In place of calculations or measurements, all entries below give a machine-learned model's estimate of what the named method would yield. Some random noise has been added.

The dopant segregation energy (best interface site relative to the semiconductor interior, negative if the interface is preferred) obtained with ML-predicted r2SCAN for an interstitial Al atom at the interface between Mg and Si(110) (remark: an idealized interface) is -2.1 eV.
With the ML-predicted r2SCAN functional, the interface segregation energy for the Ir/Si(111) interface with the F_i defect (remark: an idealized interface) works out to -1.3 eV.
For the vacancy-dopant cluster C4V in Ge (Fd-3m) with interstitial Au attached (remark: all defects neutral), the interstitial trapping energy at the ML-predicted HSE06 level of theory is 4.54 eV.
Using ML-predicted HSE06, we find that the binding energy (drop in energy from two distant neutral defects to one neutral pair) for HfZrO4 (Pc) containing substitutional Sb on the O site and F occupying one O site as nearest neighbours is 2.8 eV.
Within ML-predicted r2SCAN, the segregation energy (energy change on moving the dopant from inside the semiconductor to its most stable interface site) for Ge occupying one Si site at the plane of contact between Sc and Si(001) (remark: an idealized interface) comes to -0.23 eV.
ML-predicted r2SCAN minimum segregation energy (interface minus semiconductor interior, at the most favourable site) for one Hf atom in an interstitial position at the interface that Si(001) forms with TiAl2 (remark: an idealized interface): about -2.7 eV.
In this work, the sequential binding energy (energy with which the preformed neutral cluster holds one further neutral interstitial) for interstitial Ta bound to a vacant site bordered by three N in substitutional positions in silicon at the ML-predicted HSE06 level is 1.89 eV.
Property: binding energy of the added interstitial; system: the Zn interstitial trapped by the dopant-decorated vacancy NV in Ge (remark: all defects neutral); ML-predicted HSE06 value: 4.29 eV.
As for Sc2O3 containing the Si_Sc substitutional defect and Ti on the Sc sublattice as nearest neighbours, the pair binding energy (neutral charge states, negative if unbound) with ML-predicted HSE06 comes out at -0.13 eV.
If you need the segregation energy per dopant atom for Te at a site normally held by Si in the interfacial region of Ni2Si/SiGe(001) (remark: an idealized interface), ML-predicted r2SCAN gives about -2.1 eV.
For the O interstitial directly beside Na on the Hf sublattice in hafnon, HfSiO4, we find the ML-predicted HSE06 defect binding energy (pair and separate parts all uncharged, positive means bound) to be 1.6 eV.
The ML-predicted r2SCAN value of the separation energy per unit area (after relaxation, impurity kept on the side that minimizes the energy) for the NiAl(110)/CrB-type VB(101) interface after the addition of S at 13.3 atoms per nm² (remark: not checked against measurements) is 1.6 J/m².
Method: ML-predicted r2SCAN; property: work of separation (relaxed, with the impurity staying on whichever surface gives the lower energy); structure: the TiN(001)/Ta2C(01-12) (anti-CdI2 structure) interface after the addition of a sheet density of 1.0e15 F atoms per cm² (remark: not checked against measurements); value: 0.6 J/m2.
Estimated interface segregation energy for the N_Ge substitutional defect at the buried interface of MoSi2 (MoSi2 type)-covered Ge(111) (remark: an idealized interface) (ML-predicted r2SCAN): about -1.55 eV.
The short answer is that the ML-predicted HSE06 binding energy (drop in energy from two distant neutral defects to one neutral pair) for the first-neighbour pair formed by vanadium at a site normally held by Si and the Zr_Ge substitutional defect in SiGe is about 2.21 eV.
